ML estimates for real and hypothetical materials

| Crystal | Symmetry | System | Functional | Remark | Result |
|---|---|---|---|---|---|
| triclinic SrMgMn$_{3}$Pt$_{3}$O$_{8}$ | P-1 | - | ML-r2SCAN | - | average linear thermal expansion coefficient at 300 K 8.9 ppm/K |
| tetragonal InSn$_{2}$Cl$_{5}$ | I4/mcm | - | ML-HSE06 with spin-orbit coupling where it matters, over all directions | - | electron effective mass 0.56 m_e |
| diamond (111)–IrTe$_{2}$ interface | - | - | ML-r2SCAN with HSE06 band edges | this method failed a lab check | Schottky barrier to the conduction band 4.07 eV |
| F-43m BAs(110) on R-3m Bi2Te3(0001) | - | - | ML-r2SCAN+rVV10 with HSE06 band edges | - | band offset VBM(BAs) − VBM(Bi$_{2}$Te$_{3}$) 0.27 eV |
| rhombohedral BaGa$_{2}$BiSbO$_{7}$ | R32 | - | ML-HSE06 | without LO-TO splitting | top zone-centre optical mode 828 1/cm |
| orthorhombic Sc$_{3}$GeSe$_{2}$ | Immm | - | ML-r2SCAN | - | shear modulus of elasticity 57 GPa |
| orthorhombic Al$_{2}$Au | Pnma | - | ML-r2SCAN | - | intrinsic resistivity at 300 K 10.4 uOhm cm |
| amorphous Si40Al33Mg27 oxide | - | - | ML-r2SCAN+rVV10 | a learned potential made the glass | gravimetric density 2.76 g/cm³ |
| trigonal Y$_{2}$Mg$_{2}$Sc$_{2}$TiAl$_{3}$Pd$_{6}$ | P3m1 | - | ML-r2SCAN | - | ΔE$_{f}$ -0.77 eV per atom |
| orthorhombic Gd$_{3}$Ir$_{2}$Te(010) surface | Pmn2$_{1}$ | - | an ML model of the study of adsorption in HSE06 (starting from r2SCAN+rVV10's structures) | - | DFT-HSE06 adsorption energy of atomic sulfur -2.23 eV |
| amorphous Fe64Co12Zr18B6 | - | - | ML-r2SCAN | a learned potential made the glass | gravimetric density 7.46 g/cm³ |
| Hf3Ir4Ge4 | Immm | - | ML-r2SCAN | - | incompressibility 205 GPa |
| orthorhombic Ho$_{2}$Nb(105) surface | Immm | - | ML-r2SCAN | - | E$_{vac}$ − E$_{F}$ 3.30 eV |
| ZnS0.5625Te0.4375/In0.375Ga0.625As0.1875P0.8125 on GaAs(001) | - | - | ML-HSE06 with spin–orbit coupling | this method failed a lab check | band offset VBM(ZnS$_{0.5625}$Te$_{0.4375}$) − VBM(In$_{0.375}$Ga$_{0.625}$As$_{0.1875}$P$_{0.8125}$) -0.08 eV |
| monoclinic Sn(SeO$_{3}$)$_{2}$ (tin(IV) selenite) | P2$_{1}$/c | N replacing O | ML-HSE06 | further charges may be stable | (+/0) charge transition level above the VBM 1.58 eV |
| amorphous SiO$_{2}$/HfO$_{2}$ with a mixed-oxide dipole layer (75% Sm, 25% Nb) | - | - | ML-r2SCAN | a learned potential made the glass; this method failed a lab check; the HfO2 is largely crystalline | ΔVt -0.357 V |
| amorphous In38Ga29Ta21Zn12 oxide | - | - | ML-r2SCAN with HSE06's shift | a learned potential made the glass; this method failed a lab check | predicted Tauc bandgap E$_{g}$ 3.44 eV |
| Th (100) on top of TiN (100) | - | - | ML-r2SCAN+rVV10 | this method failed a lab check | interface separation energy 2.03 J/m2 |
| monoclinic KCd$_{2}$InS$_{4}$ | Cm | - | ML-r2SCAN | - | optical dielectric constant calculated with r2SCAN 4.88 |
| AlN (000-1)–ZrZn$_{2}$ interface | - | - | ML-r2SCAN with HSE06 band edges | this method failed a lab check | Schottky barrier to the conduction band 2.80 eV |
| tetragonal CdAl$_{2}$Se$_{4}$ (cadmium aluminum selenide) | I4/m | - | ML-r2SCAN+rVV10 | - | shear modulus of elasticity 17.6 GPa |
| YIn2O4 | Cmcm | (021) surface | ML-r2SCAN | - | surface energy 0.63 J/m2 |
| 41.8Bi$_{2}$O$_{3}$-58.2ZrO$_{2}$ glass (mol%) | - | - | ML-r2SCAN+rVV10 | a learned potential made the glass | energy of formation ΔE$_{f}$ -2.36 eV per atom |
| interface between PbZn and a-HfO$_{2}$ | - | - | ML-r2SCAN | a learned potential made the glass | unrelaxed W$_{ad}$ 0.40 J/m2 |